# Predictions of a model fitted to DFT for materials that may not exist (not simulated directly)

Hf3GeAs2 (Immm) by ML-DFT (r2SCAN) → single-crystal elastic constant C33 237 GPa
Ni2CoO4 (P4_122) by ML-r2SCAN+U and HSE06 → single-crystal elastic constant C33 274 GPa
ZrSnSi3 (P2/m) by ML-DFT (r2SCAN) → single-crystal elastic constant C33 130 GPa
Y2Rh4AgN3 (P-4m2) by ML-DFT (r2SCAN) → single-crystal elastic constant C33 297 GPa
Sr2BeAu3Bi4 (P-4m2) by ML-r2SCAN+rVV10 → single-crystal elastic constant C33 91 GPa
Ca4Zn3Pt2 (C2/m) by ML-DFT (r2SCAN) → single-crystal elastic constant C33 70 GPa
Lu4SiAsS2 (P2/m) by ML-DFT (r2SCAN) → single-crystal elastic constant C33 157 GPa
Hf2Ni2Al3 (Cmcm) by ML-DFT (r2SCAN) → single-crystal elastic constant C33 240 GPa
Sc3Au4Zn2 (Amm2) by ML-DFT (r2SCAN) → single-crystal elastic constant C33 162 GPa
Zn2IrPt9 (P4/mmm) by ML-DFT (r2SCAN) → single-crystal elastic constant C33 333 GPa
SiRhPd6 (P4/mmm) by ML-DFT (r2SCAN) → single-crystal elastic constant C33 235 GPa
CaPtCuSi2 (I-4m2) by ML-DFT (r2SCAN) → single-crystal elastic constant C33 198 GPa
BaIrZnSb2 (P2/m) by ML-DFT (r2SCAN) → single-crystal elastic constant C33 108 GPa
Rb3SiF7 (P4/mbm) by ML-DFT (r2SCAN) → single-crystal elastic constant C33 67 GPa
Ag4Mg3In2 (R-3c) by ML-DFT (r2SCAN) → single-crystal elastic constant C33 137 GPa
SnH2P2O7 (C2/c) by ML-r2SCAN+U → single-crystal elastic constant C33 70 GPa